1. Ir4Ti3Si [Pmmm, no. 47], silicon–titanium anti-site defect pair, charge: 0: ML-r²SCAN close anti-site pair energy 0.30 eV
2. Pd4SrN3 [P4/mmm, no. 123]: ML-r²SCAN bulk elastic modulus 129 GPa
3. Cu [Pm-3n, no. 223], single zinc impurity atom: ML-r²SCAN enthalpy of solution from the pure element -0.22 eV
4. Mo8Ho6Nd4Sr3O42 [C2, no. 5]: ML-r²SCAN isotopically pure average lattice thermal conductivity at room temperature (r2SCAN, BTE) 1.85 W/mK